Learned estimates of DFT results for materials that may not exist (not calculations)

With ML-r2SCAN meta-GGA, we obtain for the (100) facet of CrAlGa2O6 (space group P21/m, no. 11) a valence band maximum below the vacuum level of 5.78 eV. Calculations on the (11-20) facet of In2MgS4 (space group R3m, no. 160) with ML-r2SCAN+rVV10 yield a valence band maximum below the vacuum level of 5.97 eV. Calculations on the (110) surface of Ni5HfO4(FeO3)2 (space group Pnma) with ML-r2SCAN+U yield a valence band maximum below the vacuum level of 5.22 eV. Calculations on the (31-2) facet of PuBi2YO8 (space group C2/m, no. 12) with ML-r2SCAN meta-GGA yield a valence band maximum below the vacuum level of 6.14 eV. Calculations on the (20-21) facet of ZrMgS2 (space group P63/mmc, no. 194) with ML-r2SCAN meta-GGA yield a valence band maximum below the vacuum level of 3.62 eV. Calculations on the (40-1) surface of NaGeNbO5 (space group C2/c) with ML-r2SCAN+rVV10 yield a valence band maximum below the vacuum level of 6.73 eV. Calculations on the (001) surface of HgZn2Se3 (space group C2221) with ML-r2SCAN+rVV10 yield a valence band maximum below the vacuum level of 5.81 eV. With ML-r2SCAN+rVV10, we obtain for the (100) facet of HgN3 (space group P21/c, no. 14) a valence band maximum below the vacuum level of 6.27 eV. With ML-r2SCAN meta-GGA, we obtain for the (101) facet of GeAsP (space group P21, no. 4) a valence band maximum below the vacuum level of 5.37 eV. Calculations on the (310) facet of GdNaRb2Cl6 (space group Fm-3m, no. 225) with ML-r2SCAN meta-GGA yield a valence band maximum below the vacuum level of 6.82 eV. Calculations on the (111) facet of TaHfSrKN4 (space group P2/m, no. 10) with ML-r2SCAN meta-GGA yield a valence band maximum below the vacuum level of 3.06 eV. With ML-r2SCAN meta-GGA, we obtain for the (100) surface of K10Na3Ta2Br21 (space group F-43m) a valence band maximum below the vacuum level of 3.96 eV.